Approximate values from a learned model for known or invented materials (not first-principles results)

Calculations on a Pr_{Pt} center in cooperite (PtS) with ML-r2SCAN with HSE06 band edges (remark: further charges may be stable; 4f levels left out) yield a transition level above valence band (+1/0) of 1.58 eV. Calculations on a Mgᵢ center in antifluorite Mg₂C with ML-r2SCAN with HSE06 band edges (remark: further charges may be stable) yield a transition level above valence band (+1/0) of 1.36 eV. Calculations on a Sn_{Cd} center in orthorhombic Cu₂CdSiTe₂S₂ (Fmm2) with ML-DD-RSH-CAM (remark: further charges may be stable) yield a transition level above valence band (+1/0) of 0.52 eV. With ML-hybrid DFT (HSE06), we obtain for a Ga_{As} center in cubic GaAs (F4̄3m) (remark: further charges may be stable) a transition level above valence band (+1/0) of 0.16 eV. Calculations on a S_{N} center in hexagonal Hf₂N₂Se (P6₃/mmc) with ML-r2SCAN with HSE06 band edges (remark: further charges may be stable) yield a transition level above valence band (+1/0) of 1.43 eV. Calculations on a V_{S} center in monoclinic Si₂P₂S₆ (Pc) with ML-hybrid DFT (HSE06) (remark: further charges may be stable) yield a transition level above valence band (+1/0) of 0.27 eV. Calculations on a Zr_{La} center in tetragonal LaCuOSe (P4/nmm) with ML-r2SCAN with HSE06 band edges (remark: further charges may be stable) yield a transition level above valence band (+1/0) of 1.62 eV. With ML-DD-RSH-CAM, we obtain for an Oᵢ center in rhombohedral Zn₃(PO₄)₂ (R3̄m) (remark: further charges may be stable) a transition level above valence band (+1/0) of 2.55 eV. Calculations on H on O's site in V2O5 (Pmmn) with ML-hybrid DFT (HSE06) (remark: further charges may be stable) yield a transition level above valence band (+1/0) of 2.38 eV. Calculations on a Srᵢ center in tetragonal Sr₃Sn₂O₇ (I4/mmm) with ML-hybrid DFT (HSE06) (remark: further charges may be stable) yield a transition level above valence band (+1/0) of 4.03 eV. With ML-DD-RSH-CAM, we obtain for a Br_{S} center in monoclinic Mg₃Se₂S (Cc) (remark: further charges may be stable) a transition level above valence band (+1/0) of 4.49 eV. With ML-hybrid DFT (HSE06), we obtain for a Cr_{Ca} center in fluorite CaF₂ (remark: further charges may be stable) a transition level above valence band (+1/0) of 4.96 eV. Calculations on Se on Sb's site in Pa3Rh3Sb4 (I-43d) with ML-r2SCAN with HSE06 band edges (remark: further charges may be stable) yield a transition level above valence band (+1/0) of 0.68 eV. With ML-r2SCAN with HSE06 band edges, we obtain for a F_{S} center in monoclinic In₆S₇ (P2₁/m) (remark: further charges may be stable) a transition level above valence band (+1/0) of 0.74 eV. Calculations on Sc on Mg's site in Ca2MgAs2 (Cmc21) with ML-hybrid DFT (HSE06) (remark: further charges may be stable) yield a transition level above valence band (+1/0) of 1.75 eV. With ML-hybrid DFT (HSE06), we obtain for Br on Se's site in Cu2CdSnSe2S2 (C2) (remark: further charges may be stable) a transition level above valence band (+1/0) of 0.84 eV.